These calculated values have been blurred a little, so none is exact

approximate HSE06 gives Si_Hf–V_O in hafnium oxide (HfO2) in Pca21 an Eb (energy released on pairing) for Si_Hf⁻¹ + V_O⁰ → (Si_Hf-V_O)⁻¹ of 1.01 eV.